{"formula": "LaCo3Tl2", "sg": "R-3m", "xc": "ML-r²SCAN", "largest principal plasma frequency [eV]": 2.78}